Approximate values from a learned model for possibly hypothetical materials (not calculations):

[ML-r²SCAN] Hf3O4F (C2/m), (111) surface: adsorption energy of NH3 by r2SCAN = -1.30 eV
[ML-r²SCAN] La4NaO5 (I4), (130) surface: adsorption energy of F by r2SCAN = -3.25 eV
[ML-RPBE] NbMoGe2Sb2 (Pmma), (001) surface: adsorption energy of CH3 by RPBE = 0.85 eV
[ML-RPBE] barium tetraborate (1 0 1) (Pnma): adsorption energy of N by RPBE = 2.45 eV
[an ML model of the study of adsorption in HSE06 (starting from r²SCAN's structures)] Cu2BeSnS4 (1 0 0) (I-4): adsorption energy of CO by HSE06 = -0.95 eV
[ML-r²SCAN] V3Ru8Al3Sn2 (1 0 0) (Pm-3m): adsorption energy of OOH by r2SCAN = 2.20 eV
[an ML model of the study of adsorption in HSE06+D4 (starting from r²SCAN's structures)] NaNi5Ge3 (0 0 1) (Cmcm): adsorption energy of O by HSE06+D4 = 0.00 eV
[ML-RPBE] Na6Zn2Si2Pb2S11 (0 1 2) (P2_1): adsorption energy of OH by RPBE = 0.68 eV
[an ML model of the study of adsorption in HSE06 (starting from r²SCAN's structures)] YMnSb (P-62m), (11-21) surface: adsorption energy of OH by HSE06 = -2.12 eV
[ML-RPBE] Y5Ag25Te8 (1 0 1) (I4/m): adsorption energy of H by RPBE = -0.13 eV
[ML-RPBE] B1 cobalt monocarbide (2 1 1): adsorption energy of H by RPBE = -0.33 eV
[ML-r²SCAN] Ti11Si5Mo2 (1 0 0) (I4/mmm): adsorption energy of H by r2SCAN = -1.34 eV
[an ML model of the study of adsorption in HSE06+D4 (starting from r²SCAN's structures)] Mg5Co3Si5Pd2 (1 1 0) (Imm2): adsorption energy of H by HSE06+D4 = -0.73 eV
[ML-RPBE] NbV6S8 (1 0 0) (P1): adsorption energy of O by RPBE = -0.91 eV
[ML-r²SCAN] zinc selenogallate (1 1 0) (I-4): adsorption energy of O by r2SCAN = 1.63 eV
[an ML model of the study of adsorption in HSE06+D4 (starting from r²SCAN's structures)] Ti2W (P-3m1), (0001) surface: adsorption energy of O by HSE06+D4 = -3.05 eV